Task: estimate the ML-rev-vdW-DF2 result for Y$_6$Hf$_2$Th$_4$S$_3$ (space group R3m).
Answer: density ρ 7.78 g/cm³